Surrogate-model predictions

Crystal; Method; Remark; Result
LuMg(100)/K(100) interface; estimated r²SCAN+rVV10; -; separation work 0.59 J m⁻²
InI(010)/InGaP2(112) [zincblende (110)] interface; estimated r²SCAN+rVV10; -; separation work 0.41 J m⁻²
Pt3Sn(111) in contact with WO2(100) (tugarinovite structure); estimated r²SCAN+rVV10; this method has passed no lab check, and failed one on pairs that react; ideal work of separation (W_sep) 1.9 J m⁻²
Al(111)/BaBr2(100) interface; estimated r²SCAN+rVV10; this method failed a lab check: work of separation; separation work 0.29 J m⁻²